# Learned estimates of DFT results for real and hypothetical materials (not simulated directly)

WVScO₇ (Cm, no. 8) by ML-r2SCAN and r2SCAN+rVV10 → static dielectric constant 15.4
In₂BP₃ (Imm2, no. 44) by ML-r2SCANh → static dielectric constant 12.5
Rb4BaCd3F12 (R-3m) by ML-r²SCAN → static dielectric constant 9.8
BaLa2Ga2As4 (Pc) by ML-r²SCAN → static dielectric constant 23.0
Ge₁₆PtAu₃F₃₉ (C2/m, no. 12) by ML-r2SCAN and r2SCAN+rVV10 → static dielectric constant 11.9
BaSe (Cmcm, no. 63) by ML-r2SCAN and r2SCAN+rVV10 → static dielectric constant 13.6
Ba₃PO₄F₃ (Pbam, no. 55) by ML-r²SCAN → static dielectric constant 10.7
Hg₃CdZn₂O₆ (Pm, no. 6) by ML-r2SCAN and r2SCAN+rVV10 → static dielectric constant 9.9
KSmS2 (R-3m) by ML-r²SCAN → static dielectric constant 11.9
ZrScMgN₃ (Imm2, no. 44) by ML-r²SCAN → static dielectric constant 50.3
Si₃B₂₂C₄ (P1, no. 1) by ML-r²SCAN → static dielectric constant 9.6
GaLiGeSe₄ (I4̄, no. 82) by ML-r2SCANh → static dielectric constant 8.5
ZrK₂O₃ (C2/c, no. 15) by ML-PBE0 → static dielectric constant 10.0
Rb2CdSiTe2Se2 (Fmm2) by ML-r2SCANh → static dielectric constant 8.3
Cr2TeO6 (P42/mnm) by ML-PBEsol+U → static dielectric constant 11.7
Y3InOs2O11 (I41/a) by ML-r²SCAN → static dielectric constant 24.4
HgAlAgSe₄ (I4̄, no. 82) by ML-r²SCAN → static dielectric constant 14.6
V₂PtO₇ (P2₁/c, no. 14) by ML-r²SCAN → static dielectric constant 10.8
Au₂NbTaO₈ (Cc, no. 9) by ML-r²SCAN → static dielectric constant 27.8
Hf₃Mn₂O₈ (C2/m, no. 12) by ML-r2SCAN+U, with HSE06's ε∞ → static dielectric constant 16.9
C₈H₈Br₂CuN₂S₂ (C2/c, no. 15) by ML-r2SCAN+rVV10 and HSE06 → static dielectric constant 4.78
LiTiRhGe (F-43m) by ML-r²SCAN → static dielectric constant 31.1
Ta₂Ti₃Zn₂O₁₃ (P4̄m2, no. 115) by ML-r2SCAN0 → static dielectric constant 37.8
SnNd₂SrO₆ (R3̄, no. 148) by ML-r2SCANh → static dielectric constant 20.8
Sn₂Ti₂Ga₂O₉ (Pbcn, no. 60) by ML-r²SCAN → static dielectric constant 31.8
WGaLaO₆ (R3, no. 146) by ML-r2SCAN0 → static dielectric constant 26.7
RaCa2Po3O9 (P-1) by ML-r²SCAN → static dielectric constant 20.0
half-Heusler RhScTe by ML-r²SCAN → static dielectric constant 19.9
Ga₃FeCu₂O₇ (P2₁/c, no. 14) by ML-r2SCAN+U, with HSE06's ε∞ → static dielectric constant 12.2
FeCo(SO4)2 (C2/m) by ML-r2SCAN+U and HSE06 → static dielectric constant 8.0
Sn₃ZrHf₂Ca₄Ba₂O₁₈ (P1̄, no. 2) by ML-r²SCAN → static dielectric constant 23.2
SiF₄ (I4̄3m, no. 217) by ML-r²SCAN → static dielectric constant 3.62